Output of a DFT surrogate for possibly hypothetical materials (not calculations).

We ran ML-r2SCAN on tetragonal YAl14Ag [P4/mmm] and found that its ωp is 6.61 eV. When Cu3Si3B2 [P42/mcm] is calculated with ML-r2SCAN, the ωp is 3.92 eV.